Machine-learning estimates for possibly hypothetical materials:

Crystal  Symmetry  Method  Electron effective mass [m_e]
tetragonal Ag2RbAsS4  No. 121  ML-r²SCAN+rVV10  0.3